Neither calculated nor measured, every value below is a machine-learned model's estimate of what the named method would find. Some random noise has been added.

The ML-estimated r2SCAN data give the interfacial segregation energy for interstitial Fe at the interface that Si(001) forms with WSi2 (remark: an idealized interface) as -2.13 eV.
ML-estimated r2SCAN+rVV10 predicts the relaxed interfacial work of separation for sinoite-type Si2N2O(110) covered first with 4.6 N atoms per square nanometre and then with Cr(110) (remark: this method failed its lab check) to be 1.9 J/m².
The ML-estimated HSE06 prediction for the binding energy of substitutional In on the Ge site as a nearest neighbour of a vacancy on the Si sublattice in SiGe (remark: all defects neutral) is 1.8 eV.
Question: For interstitial N in the first coordination shell of a single Ca atom replacing Ge in germanium, what is the defect binding energy (pair and separate parts all uncharged, positive means bound) in ML-estimated HSE06? Answer: 2.2 eV.
With the ML-estimated r2SCAN functional, the interfacial dopant segregation energy for the F interstitial at the boundary between Si(111) and a film of TaNi2 (remark: an idealized interface) works out to -0.93 eV.
Note that the ML-estimated HSE06 defect-pair binding energy (all species neutral, positive for attraction) for the P_Ge substitutional defect immediately neighbouring C on the Si sublattice in SiGe, ordered as zinc blende (the real alloy is random) is 0.3 eV.
ML-estimated HSE06 binding energy (drop in energy from two distant neutral defects to one neutral pair) for Cr at an interstitial site paired with an interstitial Hf atom at nearest-neighbour distance in anatase TiO2: about 0.05 eV.
With ML-estimated HSE06, the binding energy (energy released when two neutral defects form a neutral pair) for a pair of adjacent defects in CaF2 comprising H occupying one F site and a single B interstitial is 3.91 eV.
ML-estimated HSE06 pair stabilization energy (energy saved by combining two neutral defects into a neutral complex) for one Cd atom in place of a host Si atom and one As atom in place of a host O atom side by side in hafnon, HfSiO4: about 4.6 eV.
Within the ML-estimated HSE06 approximation, the pair binding energy for InGaZnO4 with the Bi-on-In substitution sitting right next to one Pt atom in an interstitial position (remark: all defects neutral) takes the value about 1.1 eV.
System: the nearest-neighbour pair of substitutional Be on the Ge site and Au on a host lattice site in germanium; functional: ML-estimated HSE06; defect binding energy (pair and separate parts all uncharged, positive means bound): 0.7 eV.
If ML-estimated HSE06 is used for a vacancy with one Be and three C on neighbouring lattice sites in germanium (remark: all defects neutral), the resulting total binding energy is 1.37 eV.
The ML-estimated HSE06 number for the interstitial detachment energy (cost of moving the added interstitial far from the cluster, all species neutral) of a single Te3V defect in Si with interstitial Fe attached is 1.52 eV.
For reference, the ML-estimated r2SCAN minimum segregation energy (interface minus semiconductor interior, at the most favourable site) for Sn on a host lattice site at an interface site in the PtGe2/Si(001) stack (remark: an idealized interface) is -0.3 eV.
For the best-site segregation energy (interface minus semiconductor interior) of C at a site normally held by Ge at the interface that Ge(001) forms with Zr (hcp) (remark: an idealized interface), ML-estimated r2SCAN yields -1.63 eV.
ML-estimated r2SCAN puts the minimum segregation energy (interface minus semiconductor interior, at the most favourable site) for the Al-on-Si substitution at the interface of Si(001) with an overlayer of Ti2Cu3 (relaxed from COD 1525232) (remark: an idealized interface) at -1.6 eV.
The ML-estimated r2SCAN functional places the bulk-to-interface segregation energy for the Cd/Si(111) interface with Se on the Si sublattice (remark: an idealized interface) at -1.95 eV.
The value we adopt for the ML-estimated r2SCAN+rVV10 impurity-modified work of separation of the Ca(111)/Ti-ended 211 MAX-type Ti2AlC(0001) stack with 11.4 atoms/nm² of S between the layers (remark: this method has passed no lab check, and failed one on pairs that react) is about 1.81 J/m2.
